| Crystal | Symmetry | Functional | Estimated band gap [eV] |
|---|---|---|---|
| Sr2Al6Fe4Ni3O20 | P-1 | ML-r2SCAN meta-GGA | 1.56 |
| CsSnP | R$\bar{3}$m | ML-vdW-DF-cx | 0.24 |
| BaMgAgGe$_{2}$ | I$\bar{4}$m2 | ML-r2SCAN meta-GGA | 0.00 |
| Ac$_{3}$Sc$_{3}$Si | Cmcm | ML-r2SCAN meta-GGA | 0.00 |